crystal, space group, method, volume per atom [Å3/atom]
MnAgK2Br6, "P2_1/c, No. 14", ML-r2SCAN+U+rVV10, 29
BaLiSi7O16, "P1, No. 1", ML-PBEsol, 14
Sn2MnB8As2O19, "P-3, No. 147", ML-r2SCAN, 11
ScAlBi4S6O3, P-4m2, ML-r2SCAN, 20
Fe5Cr2H4O4F7, "P-1, No. 2", ML-r2SCAN+U, 11
Ga26AlTiCa9, "R-3m, No. 166", ML-r2SCAN, 20
RhBaO2, "Cmcm, No. 63", ML-r2SCAN, 17
Mn2CuAgCl3F3, Pnma, ML-r2SCAN+U+rVV10, 17
YNb2Ir2, I4/mmm, ML-PBEsol, 19
ReGe2, "Cmcm, No. 63", ML-r2SCAN, 16
SrCa6Zr2, C2/m, ML-r2SCAN, 38
Cd2I3Cl, C2/m, ML-r2SCAN+rVV10, 34
Pd14Ag2CuZn5Hf6, "Immm, No. 71", ML-r2SCAN, 16
In3IrY3, "C2/m, No. 12", ML-r2SCAN, 25
SnAl2S4, "I422, No. 97", ML-r2SCAN, 23
Ge2CrS7, "C2/m, No. 12", ML-r2SCAN+rVV10, 22